triclinic Fr2AgSbSe4 in P-1
functional: ML-r²SCAN+rVV10
predicted Eg^dir (with SOC): 1.37 eV